Learned estimates of DFT results for real and hypothetical materials (not first-principles results)

* Ca3Pt/a-HfSiO4, with 7 interfacial O atoms per nm²: ML-r2SCAN meta-GGA (remark: a learned potential made the glass; this method failed a lab check) effective work function 3.8 eV
* crystalline Ir3Zn/a-Al2O3: ML-r2SCAN meta-GGA (remark: a learned potential made the glass; this method failed a lab check) effective work function 5.1 eV
* crystalline Ir3V/a-ZrO2: ML-r2SCAN meta-GGA (remark: a learned potential made the glass; this method failed a lab check) effective work function 4.6 eV
* crystalline TaZrN2/a-SiO2: ML-r2SCAN meta-GGA (remark: a learned potential made the glass; this method failed a lab check) effective work function 4.4 eV
* crystalline Ta3NbCr4/a-ZrO2, with 7 interfacial O atoms per nm²: ML-r2SCAN meta-GGA (remark: a learned potential made the glass; this method failed a lab check) effective work function 4.1 eV
* CdTa/a-Al2O3: ML-r2SCAN meta-GGA (remark: a learned potential made the glass; this method failed a lab check) effective work function 3.8 eV
* Ga3Sr on amorphous HfSiO4: ML-r2SCAN meta-GGA (remark: a learned potential made the glass; this method failed a lab check) effective work function 3.7 eV
* largely disordered TiZn/a-HfO2, with 7 interfacial O atoms per nm²: ML-r2SCAN meta-GGA (remark: a learned potential made the glass; this method failed a lab check) effective work function 3.9 eV
* crystalline MoTiC2/a-Al2O3, with 2 interfacial O atoms per nm²: ML-r2SCAN meta-GGA (remark: a learned potential made the glass; this method failed a lab check) effective work function 5.0 eV
* NbSr/a-HfSiO4: ML-r2SCAN meta-GGA (remark: a learned potential made the glass; this method failed a lab check) effective work function 3.6 eV
* HfIn on amorphous ZrO2: ML-r2SCAN meta-GGA (remark: a learned potential made the glass; this method failed a lab check) effective work function 3.8 eV
* Ir3N/a-HfO2: ML-r2SCAN meta-GGA (remark: a learned potential made the glass; this method failed a lab check) effective work function 4.7 eV
* largely disordered Zr3Cd on amorphous Al2O3 with 4.5 O/nm² between them: ML-r2SCAN meta-GGA (remark: a learned potential made the glass; this method failed a lab check) effective work function 3.6 eV
* La3Hf/a-HfO2: ML-r2SCAN meta-GGA (remark: a learned potential made the glass; this method failed a lab check) effective work function 3.3 eV
* crystalline HfTi/a-HfSiO4, with 4.5 interfacial O atoms per nm²: ML-r2SCAN meta-GGA (remark: a learned potential made the glass; this method failed a lab check) effective work function 3.9 eV
* Re3Zr/a-Al2O3, with 7 interfacial O atoms per nm²: ML-r2SCAN meta-GGA (remark: a learned potential made the glass; this method failed a lab check) effective work function 4.4 eV